Task: estimate the ML-r2SCAN + spin-orbit coupling result for monoclinic NiTlP3 (space group C2/m, monoclinic).
Answer: coefficient α of the SOC-induced valence-band spin splitting 0.0000 eV Å

Q: What does ML-r2SCAN give for BaBeS2 (space group I-42d)?
A: The normal-incidence reflectance below the band gap is 0.149.

Task: estimate the ML-r2SCAN with HSE06 band edges result for an In antisite on the Zn site in orthorhombic AgInZn2Ge2Se10 (space group Cmcm, orthorhombic) (growth conditions most conducive to defect formation) (remark: further charges may be stable).
Answer: E_f(q = 0, E_F = E_VBM) 0.85 eV

Task: estimate the ML-r2SCAN result for orthorhombic Zn5Pd4 (space group Immm, orthorhombic).
Answer: energy of the lowest-lying plasmon 11.8 eV